Machine-learning estimates, not calculations

crystal, system, theory, result
zinc-blende GaP, C at a P site paired with interstitial O, ML-predicted HSE06, Fermi-level-dependent binding energy at the valence band's top 0.46 eV
sinoite (Si2N2O), complex of the Cr_i defect and a single Cl interstitial at nearest-neighbour separation, estimated HSE06, binding energy (positive if they attract) (Fermi level at the valence band's top) -0.95 eV
bixbyite In2O3, complex of carbon substituting for oxygen and interstitial nitrogen, surrogate HSE06, reaction energy gain for C_O(+2) + N_i(-1) → C_O–N_i(+1) 2.83 eV
monoclinic HfO2, vacancy-assisted Te on O sites (with V_O) [+2], ML-r2SCAN, migration barrier 3.02 eV